# Predictions of a model fitted to DFT (not simulated directly)

With ML-r²SCAN, we obtain for cubic Ca₆Ag₁₆N [Im3̄m, No. 229] a shear modulus of 25.8 GPa.
Calculations on tetragonal LaCdSb₂ [P4/nmm, No. 129] with ML-r2SCAN+rVV10 yield a shear modulus of 29.1 GPa.
Calculations on cubic K₇Ca₃Te₄O₁₄ [Im3̄, No. 204] with ML-r²SCAN yield a shear modulus of 23.5 GPa.
With ML-PBEsol, we obtain for tetragonal NdCoSn [P4/nmm, No. 129] a shear modulus of 36.3 GPa.
Calculations on tetragonal VNiRhPd [I4̄m2, No. 119] with ML-r²SCAN yield a shear modulus of 96 GPa.
With ML-r²SCAN, we obtain for orthorhombic Sc₃As₂O [Immm, No. 71] a shear modulus of 68 GPa.
With ML-r²SCAN, we obtain for orthorhombic YCu₆Si₂ [Amm2, No. 38] a shear modulus of 59 GPa.
Calculations on cubic RhBe₄Ga [F4̄3m, No. 216] with ML-r²SCAN yield a shear modulus of 142 GPa.
Calculations on cubic Y₄MgPd [F4̄3m, No. 216] with ML-r²SCAN yield a shear modulus of 21.7 GPa.
Calculations on tetragonal MgAl₂GeN₄ [I4̄2m, No. 121] with ML-r²SCAN yield a shear modulus of 111 GPa.
With ML-r²SCAN, we obtain for trigonal CaYScNi [P3m1, No. 156] a shear modulus of 16.7 GPa.
With ML-r²SCAN, we obtain for triclinic Bi₂O(SO₄)₂ [P1̄, No. 2] a shear modulus of 25.1 GPa.
Calculations on cubic ScMgF₃ [Pm3̄m, No. 221] with ML-r2SCAN+rVV10 yield a shear modulus of 32.1 GPa.
With ML-r2SCAN+U, we obtain for tetragonal CaCu₄Mn₂O₈ [I4/mmm, No. 139] a shear modulus of 48.4 GPa.
Calculations on Cs4CdTe3 [P42/mnm] with ML-r2SCAN+rVV10 yield a shear modulus of 5.2 GPa.
Calculations on orthorhombic CdPdF₆ [Cmcm, No. 63] with ML-r²SCAN yield a shear modulus of 17.3 GPa.
Calculations on Ni24Si7P [Im-3] with ML-r²SCAN yield a shear modulus of 99 GPa.
Calculations on ScHf15N8 [Cccm] with ML-r²SCAN yield a shear modulus of 106 GPa.
Calculations on Tb2RhNi3 [C2/m] with ML-r²SCAN yield a shear modulus of 45.2 GPa.
With ML-r²SCAN, we obtain for trigonal GdYCF₂ [P3m1, No. 156] a shear modulus of 68 GPa.
Calculations on tetragonal Si₄Te [P4₃2₁2, No. 96] with ML-r2SCAN+rVV10 yield a shear modulus of 39.7 GPa.
With ML-r²SCAN, we obtain for monoclinic BaAgMgF₆ [C2/m, No. 12] a shear modulus of 19.9 GPa.
With ML-r²SCAN, we obtain for KZnGaP2 [I-4m2] a shear modulus of 26.1 GPa.
Calculations on Bi3InS6 [P21/m] with ML-r²SCAN yield a shear modulus of 15.4 GPa.
Calculations on SrYAgTe3 [P21/m] with ML-r2SCAN+rVV10 yield a shear modulus of 19.5 GPa.
With ML-r2SCAN+U, we obtain for HfNb2Ni8O17 [P42/nmc] a shear modulus of 81 GPa.
Calculations on orthorhombic Hf₃ZnO [Cmcm, No. 63] with ML-r²SCAN yield a shear modulus of 93 GPa.
With ML-r²SCAN, we obtain for rhombohedral Ba₂Pt₆SiC [R3̄m, No. 166] a shear modulus of 34.0 GPa.
Calculations on Sc3Ga4 [I4/mmm] with ML-r²SCAN yield a shear modulus of 50 GPa.
Calculations on SrGe2O4 [P-1] with ML-r²SCAN yield a shear modulus of 33.5 GPa.
Calculations on Sc2Al3C4 [P63/mmc] with ML-r²SCAN yield a shear modulus of 137 GPa.
Calculations on cubic Dy₄RhIn [F4̄3m, No. 216] with ML-r²SCAN yield a shear modulus of 32.6 GPa.